Estimated by a model fitted to DFT

ML-predicted HSE06 run on GaN, yttrium incorporated on the gallium sublattice neighboring interstitial sodium finished: binding energy of the complex for neutral pair from neutral constituents (isolated defects minus complex) = 0.12 eV
estimated HSE06 run on AlAs, vacancy on the arsenic sublattice neighboring a vacancy on the arsenic sublattice finished: binding energy of the complex for EF at midgap (isolated defects minus complex) = 0.65 eV
estimated HSE06 run on rutile SnO2 (P42/mnm, no. 136), indium incorporated on the tin sublattice neighboring indium incorporated on the tin sublattice finished: binding energy of the complex for (In_Sn–In_Sn)^2- from In_Sn^1- + In_Sn^1- (isolated defects minus complex) = -0.39 eV
ML-predicted HSE06 run on Si, substitutional palladium dopant neighboring a substitutional platinum dopant finished: binding energy of the complex for (Pd_Si–Pt_Si)^1- from Pd_Si^0 + Pt_Si^1- (isolated defects minus complex) = 1.23 eV